## cubic Ge (germanium) (Fd-3m, no. 227), Naᵢ
an ML model of the study of a defect (r2SCAN, against HSE06's band edges) results
remark: further charges may be stable
defect formation energy for a midgap Fermi level, minimized over the allowed atomic chemical potentials: 1.52 eV

## triclinic ordered Hf₀.₂₅Zr₀.₇₅O₂ (P1, no. 1), Gaᵢ
an ML model of the study of a defect (r2SCAN, against HSE06's band edges) results
remark: further charges may be stable
defect formation energy for a midgap Fermi level, minimized over the allowed atomic chemical potentials: 2.65 eV